Surrogate-model predictions

Compound & Method & Remark & Interface separation energy [J m⁻²] \\
\hline
hexagonal TiB$_{2}$ (10$\bar{1}$2) on top of tetragonal SrGa$_{4}$ (112) & ML-predicted r2SCAN+rVV10 & - & 2.6 \\
hexagonal Co (0001) on top of cubic V$_{3}$Ge (110) & ML-predicted r2SCAN+rVV10 & - & 4.7 \\
orthorhombic Y$_{4}$C$_{5}$ (100) on top of cubic HfO$_{2}$ (111) & ML-predicted r2SCAN+rVV10 & this method failed a lab check: work of separation & 1.5 \\
tetragonal FePt (101) on top of orthorhombic Ru$_{2}$Si (010) & ML-predicted r2SCAN+rVV10 & - & 3.8 \\
R-3m Ti8C5(01-12) on I4/mmm SrGa4(112) & ML-predicted r2SCAN+rVV10 & - & 2.4 \\
body-centered tetragonal In (101) on top of tetragonal V$_{8}$N (100) & ML-predicted r2SCAN+rVV10 & - & 3 \\
L12 NbRh$_{3}$ (110) on top of cubic SrPd$_{2}$ (100) & ML-predicted r2SCAN+rVV10 & - & 3.1 \\
rock-salt TbAs (100) on top of tetragonal Mo$_{2}$B (001) & ML-predicted r2SCAN+rVV10 & - & 3.1 \\
cubic YH$_{2}$ (111) on top of hexagonal YCu$_{5}$ (0001) & ML-predicted r2SCAN+rVV10 & - & 1.9 \\
trigonal Ta$_{2}$C (01$\bar{1}$1) on top of trigonal Mg$_{3}$Nb$_{6}$O$_{11}$ (0001) & ML-predicted r2SCAN+rVV10 & this method failed a lab check: work of separation & 1.3 \\
orthorhombic Cu$_{2}$GeTe$_{3}$ (121) on top of L12 ScRh$_{3}$ (111) & ML-predicted r2SCAN+rVV10 & - & 2.7 \\
hexagonal CaAgP (0001) on top of hexagonal InN (0001)B & ML-predicted r2SCAN+rVV10 & - & 1.8 \\